## O16Sc20N2 (space group #14)
ML-HSE06 results
predicted band gap Eg: 0.00 eV

## Pnma SrZnO2(001)/F-43m AlSb(110) interface
ML-r²SCAN+rVV10 with HSE06 band edges results
valence band lineup (SrZnO2 measured from AlSb): -2.83 eV

## melt-quenched amorphous Si0.72Ti0.28O2
ML-r2SCAN results
remark: a learned potential made the glass
low-frequency dielectric constant: 5.88

## KTaO3/Sr0.5Pb0.5Hf0.5Ti0.5O3 on SrZrO3(001)
an ML model of a dielectric-dependent hybrid with spin–orbit coupling results
remark: this method failed a lab check
conduction band lineup (Sr0.5Pb0.5Hf0.5Ti0.5O3 measured from KTaO3): 0.61 eV

## Mn5Ga3Co4Pd12 (space group Aem2)
ML-PBEsol results
ρ(300 K): 13.7 μΩ cm

## Ba3GaSn3 (space group C2/m), (20-3) surface
ML-r2SCAN results
surface energy per unit area: 0.46 J m⁻²

## Cl-doped Au at 600 K
ML-r2SCAN results
GB segregation free energy: -0.53 eV

## Na2AgAsS4 (space group #82)
ML-r²SCAN+rVV10 results
electron effective mass: 1.01 m₀